Estimates, from a fitted model

# ML-estimated volume per atom [Å³/atom]; ML-estimated Debye temperature [K]; ML-estimated thermal conductivity κ [W m⁻¹ K⁻¹]
LiTiAsO5: 11.6 538 3.51
Mg8Re2W3O24: 10.9 483 3.30
CsTcCFO4: 16.6 249 1.74
I4/mmm K2NaSrF6: 17.0 307 1.80
Fe2H9Sr2: 10.3 406 2.82
ZnH6O3Te3: 15.7 199 1.47
Ba2Cu2ZrO5: 16.0 335 1.96
NaCdCl3: 24 204 0.97
Rb3AsW12O40: 14.3 331 2.32
P2_1/c Ba3Si2P4: 28 279 1.82
Ti2As: 15.9 395 9.7
Eu8N7I9O4: 25 176 1.98
Lu(HS)3: 15.6 259 1.93
Ba5Ge4: 35 179 0.72
Ce4Os2O11: 13.4 365 3.41
NiAsF: 13.7 323 16.7